Rough figures, taken from calculations and perturbed at random

Task: estimate the approximate HSE06 result for Lu on Hf's site next to S on O's site in monoclinic HfO2 (P21/c) (remark: a level of Lu_Hf–S_O may be missing).
Answer: binding energy for Lu_Hf(-1) + S_O(0) → Lu_Hf–S_O(-1) -0.26 eV

Task: estimate the approximate HSE06 result for substitutional Ga on the Si site adjacent to the Ti-on-Si substitution in 4H-SiC.
Answer: binding energy for all-neutral constituents 0.22 eV

Task: estimate the approximate HSE06 result for a complex of the V_O defect and Hf at a site normally held by Al at nearest-neighbour separation in α-Al2O3.
Answer: binding energy of the complex formed via Hf_Al(+1) + v_O(+1) → Hf_Al–v_O(+2) -0.68 eV

Task: estimate the approximate HSE06 result for a vacancy on the N sublattice as a nearest neighbour of Si substituting for B in cubic BN (remark: v_N can rearrange into a lower defect).
Answer: complex binding energy, Si_B(0) + v_N(-1) → Si_B–v_N(-1) 6.22 eV

Q: What does approximate HSE06 give for the Sn_Si substitutional defect and substitutional Sn on the Si site on neighbouring sites in alpha-quartz SiO2?
A: The association energy for Sn_Si(0) + Sn_Si(0) → Sn_Si–Sn_Si(0) is -0.58 eV.

Q: What does approximate HSE06 give for C on the N sublattice paired with interstitial H at nearest-neighbour distance in wurtzite AlN (P63mc) (remark: C_N–H_i(+4) may not be converged; C_N(+5) may not be converged)?
A: The complex binding energy with E_F at the valence band's top is 0.08 eV.

Q: What does approximate HSE06 give for Sn on In's site next to interstitial H in CuAu-I ordered InGaAs2 (an ordered alloy)?
A: The neutral complex dissociation energy is -0.14 eV.

Task: estimate the approximate HSE06 result for the 1NN complex of one B atom in place of a host Ge atom with Al occupying one Ge site in diamond-cubic Ge (Fd-3m).
Answer: energy lowering upon pairing, Al_Ge(-1) + B_Ge(-1) → Al_Ge–B_Ge(-2) -0.13 eV

Q: What does approximate HSE06 give for S on O's site next to interstitial H in β-Ga2O3?
A: The binding energy with pair and constituents neutral is -0.1 eV.

Task: estimate the approximate HSE06 result for C on the O sublattice in the first coordination shell of an extra F atom between lattice sites in bixbyite In2O3 (Ia-3) (remark: C_O–F_i(+2) can rearrange into a lower defect; F_i can rearrange into a lower defect).
Answer: equilibrium binding energy at the conduction band's bottom 1.17 eV